Estimated by a model fitted to DFT

1. 4H-SiC, nearest-neighbour configuration of a single S atom replacing Si and substitutional P on the C site: ML-predicted HSE06 (remark: shallow levels aren't counted) ε(+3/+2) − E_V 0.99 eV
2. BN (F-43m), Be on B's site next to interstitial O: ML-estimated HSE06 energy released by the reaction Be_B(-1) + O_i(-2) → Be_B–O_i(-3) -0.83 eV